Within ML-r2SCAN, Nb5NiZn4 (space group P4/mmm) is found to have an elastic stiffness constant C33 of 206 GPa.

BaSr2Ge3O9 (space group P-1) (at 300 K) was studied in ML-r2SCAN, where its 50% thermal conductivity accumulation frequency equals 39.0 cm-1.

Within ML-r²SCAN+rVV10, scandium chloride (ScCl3) (space group #12) is found to have a Debye temperature from the mean phonon frequency of 364 K.

Bi2NiRuO8 (bismuth nickel ruthenium oxide) (space group #65) was studied in ML-r²SCAN+U, where its logarithmic derivative of the magnetic moment with respect to volume equals 0.35.

DyLiTe2 (space group P-421m) (at 300 K) was studied in ML-r²SCAN+rVV10, where its κ_lat (c axis) equals 1.93 W/m-K.

Ba2MnSe4 (barium manganese selenide) (space group #62) was studied in ML-r²SCAN+rVV10, where its DOS at EF with SOC equals 0.273 per eV per atom.

Within ML-r²SCAN+U and HSE06, Ag2EuMoO6 (space group P-1) is found to have an integrated molar absorption coefficient of the strongest IR band of 1990 km/mol.

Within ML-r2SCAN, Cr2Si (space group I4/mmm) is found to have a density ρ of 5.93 g/cm^3.

NbMoF8 (niobium molybdenum fluoride) (space group #14) was studied in ML-r²SCAN+U+rVV10, where its FM stabilisation energy against the most favourable competing order equals -3 meV per magnetic atom.

BeCr2N3 (beryllium chromium nitride) (space group #36) was studied in ML-r2SCAN, where its estimated band gap including spin-orbit coupling equals 0.02 eV.

intermetallic Y2NiRhAl (space group #44) was studied in ML-r2SCAN, where its bulk-to-shear modulus ratio equals 2.94.

Within ML-r2SCAN, BaMg2V2O8 (space group R-3) (at 300 K) is found to have a κ_lat (c axis) of 1.96 W/m-K.